barium iron tungsten selenide Ba₃Fe₂WSe₉ [P6₃mc] / ML-r2SCAN+U shifted to the HSE06 gap / Abbe number: 5.73